Estimates, from a fitted model

# ML-estimated total thermal conductivity [W/(m K)]; ML-estimated formation enthalpy [eV/atom]; ML-estimated average volume per atom [Å³]
Ba2.94Zn0.06Ir2O7, 2.0, -2.1, 15.2
Ga2HgO4, 4.2, -1.7, 11.9
LaO6PtSr2, 2.1, -2.5, 14.4
O24Y15Yb, 8, -4.0, 14.9
MnOTeTm, 2.4, -2.1, 19.4
CoHfPd, 12, -0.58, 15.2
BeAg2GeS4, 0.8, -0.53, 19.6
cubic Cd0.39Zn0.61Te [F-43m], 2.8, -0.55, 30
Bi3AlO6 [Cmc21], 1.4, -1.8, 14.6
ZnIn2Se0.12Te3.88, 1.8, -0.47, 33
Zr0.86Y0.14O1.926, 2.2, -3.8, 11.8
InN0.8O0.2, 22, -0.34, 15.3
Ag3KS5Sm2, 0.78, -1.4, 23
GaRb3Sb2, 0.9, -0.50, 40
AsBF10Sr, 1.3, -3.0, 14.5
FeAs0.58P0.42, 5.0, -0.37, 12.9
Al6O, 13, -0.58, 17.4
AgBr3K2, 0.73, -1.5, 31
AuMoS2, 6.1, -0.60, 18.1
tetragonal CdH2 [I4/mmm], 3.5, 0.18, 12.2
Ag3Ca2H7, 5.1, -0.22, 11.9
Tb5AgTe8 [I-43d], 0.9, -1.4, 30
EuCuSn0.7Sb0.3, 4.2, -0.61, 24
WS1.8O0.2, 43, -0.9, 17.6